Machine-learning estimates, not calculations

{"compound": "cubic ZnTe", "system": "Y_Zn-H_i complex", "method": "surrogate HSE06", "remark": "shallow levels aren't counted", "E(+2/0) − E_VBM [eV]": 0.73}
{"compound": "zinc-blende GaAs", "space_group": "F-43m", "system": "one Hf atom in place of a host Ga atom as a nearest neighbour of Li on the Ga sublattice", "method": "ML-predicted HSE06", "remark": "shallow levels aren't counted", "transition level above valence band (0/-1) [eV]": 0.03}
{"compound": "hexagonal La2O3", "system": "Ba_La substitutional defect directly beside an interstitial K atom", "method": "estimated HSE06", "energy gain upon Ba_La(0) + K_i(+1) → Ba_La–K_i(+1) [eV]": 0.23}
{"compound": "monoclinic HfO2", "space_group": "P21/c", "system": "1NN complex of P substituting for Hf with Be at a site normally held by Hf", "method": "surrogate HSE06", "remark": "shallow levels aren't counted", "transition level above valence band (+1/-1) [eV]": 1.37}
{"compound": "Hf0.5Zr0.5O2 in hafnia's polar orthorhombic form, with Hf and Zr in alternate (001) planes", "system": "Ta on the Zr sublattice adjacent to Ti on the Zr sublattice", "method": "ML-HSE06", "binding energy (positive if they attract) (between neutral defects) [eV]": 1.19}
{"compound": "ZrO2", "space_group": "P21/c", "system": "Fe_Zr with a neighbouring V_Zr in charge state -3, monoclinic", "method": "ML-predicted r2SCAN", "migration barrier [eV]": 2.74}
{"compound": "wurtzite GaN", "space_group": "P63mc", "system": "La on Ga's site next to interstitial vanadium (V, which isn't a vacancy)", "method": "estimated HSE06", "binding energy (positive if they attract) (La_Ga(0) + vanadium_i(+2) → La_Ga–vanadium_i(+2)) [eV]": 0.39}
{"compound": "zinc-blende AlAs", "system": "complex of a F_As substitution and an As vacancy", "method": "surrogate HSE06", "remark": "shallow levels aren't counted", "thermodynamic +1/0 level above the valence band [eV]": 1.29}
{"compound": "molybdenite (MoS2)", "space_group": "P63/mmc", "system": "Mo monovacancy with one Co atom in an interstitial position as its nearest neighbour", "method": "ML-HSE06", "binding energy for E_F pinned at the conduction band's bottom [eV]": 2}
{"compound": "α-Al2O3", "system": "complex of As substituting for Al and the C_O substitutional defect at nearest-neighbour separation", "method": "ML-predicted HSE06", "binding energy of the pair in charge state +6 [eV]": -1.73}
{"compound": "zinc-blende SiGe", "space_group": "F-43m", "system": "complex of B at a Si site and a K_i interstitial, an ordered alloy", "method": "surrogate HSE06", "binding energy of the complex formed via B_Si(-1) + K_i(+1) → B_Si–K_i(0) [eV]": 0.36}
{"compound": "SiC", "space_group": "P63mc", "system": "interstitial Ti with charge 0, 4H", "method": "ML-r2SCAN", "migration barrier [eV]": 2.99}
{"compound": "BN", "space_group": "F-43m", "system": "Mn_i defect as a nearest neighbour of a single B vacancy", "method": "ML-predicted HSE06", "binding energy for v_B(-1) + Mn_i(+2) → v_B–Mn_i(+1) [eV]": 6.23}
{"compound": "InGaZnO4", "space_group": "P2/m", "system": "Br_O-Ca_Zn pair, an ordered alloy", "method": "ML-predicted HSE06", "neutral-state association energy [eV]": 0.07}
{"compound": "zinc-blende InP", "system": "La_In-Sn_In complex", "method": "surrogate HSE06", "neutral binding energy [eV]": 0.03}
{"compound": "Cu2O", "space_group": "Pn-3m", "system": "interstitial Pt carrying total charge 0, cuprite", "method": "surrogate HSE06", "long-range migration barrier [eV]": 0.59}